Surrogate-model predictions

wurtzite ZnO (space group P63mc), substitutional N on the O site as a nearest neighbour of the Na_i defect; ML-predicted HSE06; binding energy when E_F lies at mid-gap: 0.54 eV
HfO2 (space group Pca21), Ca on Hf's site next to Mo on Hf's site; estimated HSE06 (remark: shallow levels aren't counted); thermodynamic charge transition level (-5/-6) from the valence band: 5.81 eV
SiC, mobile interstitial Hf in the +1 charge state, 4H; estimated HSE06; migration barrier: 2.2 eV
wurtzite GaN, S_N-V_Ga pair; estimated HSE06 (remark: shallow levels aren't counted); ε(-1/-2) − E_V: 1.89 eV
α-Al2O3, complex of substitutional Be on the Al sublattice and Cu substituting for Al; estimated HSE06; binding energy (positive if they attract) (Fermi level at the valence band's top): -0.33 eV
bixbyite In2O3 (space group Ia-3), Mn_In substitutional defect directly beside an extra Cu atom between lattice sites; estimated HSE06; binding energy (positive if they attract) (between neutral defects): 0.51 eV
diamond-cubic Ge (space group Fd-3m), Sb on Ge's site next to interstitial vanadium (V, which isn't a vacancy); ML-predicted HSE06; association energy (Sb$_{Ge}^{+1}$ + vanadium$_{i}^{0}$ -> (Sb$_{Ge}$–vanadium$_{i}$)$^{+1}$, positive means attraction): 0.16 eV
bulk hexagonal BN, Zr_B substitution beside Sn replacing a B atom; estimated HSE06 (remark: shallow levels aren't counted); transition level above valence band (+2/0): 2.41 eV